Estimates only: a machine-learned model predicted what each named method would give, and no value below is a calculation or measurement. Some random noise has been added.

With the ML-r2SCAN+rVV10 functional, the interfacial work of separation for an overlayer of Ta(110) on AlF3(10-10) (rhombohedral trifluoride structure) with Ti at a dose of 5.0e14 cm^-2 at the buried interface (remark: this method failed a lab check: a work of adhesion's change between two substrates) works out to 1.45 J/m2.
Within the ML-r2SCAN+rVV10 approximation, the relaxed separation energy per unit area for an interface holding 1.9 atoms/nm² of N between Ba(110) and TiC(110) (rock salt structure) (remark: this method has passed no lab check, and failed one on pairs that react) takes the value about 2.00 J/m2.
In the ML-r2SCAN+rVV10 description of Os(0001) bonded to YF3(001) (β-YF3 structure) with 8.0 B atoms per square nanometre in between (remark: this method failed a lab check: a work of adhesion's change between two substrates), the film-substrate work of separation (including relaxation, with the impurity remaining on the surface where it is more stable) is 0.6 J/m².
Evaluating the relaxed film-substrate work of separation for Pt(111) on TiO2(110) (rutile structure) with an amount of O equivalent to 3/4 ML where the two meet (remark: not checked against measurements) with ML-r2SCAN gives about 0.27 J/m².
For the Sn(100)/Li2O(111) (antifluorite structure) junction incorporating B at 0.50 monolayer coverage (remark: not checked against measurements), ML-r2SCAN gives the relaxed work of separation (impurity left on the energetically preferred surface) as 0.46 J/m².
Density functional theory with ML-r2SCAN+rVV10 puts the film-substrate work of separation (including relaxation, with the impurity remaining on the surface where it is more stable) for a film of Bi(0001) on fluorite-type NiSi2(110) with F at 2.29 monolayer coverage at the interface (remark: this method has passed no lab check, and failed one on pairs that react) at 0.6 J/m².
